Rough figures, taken from calculations and perturbed at random

Q: What does approximate HSE06 give for the nearest-neighbour pair of a single H interstitial and substitutional Sr on the Hf site in monoclinic HfO2?
A: The binding energy (positive if they attract) (Sr_Hf(-2) + H_i(-1) → Sr_Hf–H_i(-3)) is -0.02 eV.

Task: estimate the approximate HSE06 result for the nearest-neighbour configuration of C substituting for Si and Cl on the C sublattice in 4H-SiC (space group P63mc) (remark: C_Si–Cl_C(-1) can rearrange into a lower defect; C_Si–Cl_C can rearrange into a lower defect).
Answer: complex binding energy, C_Si(0) + Cl_C(-1) → C_Si–Cl_C(-1) 1.85 eV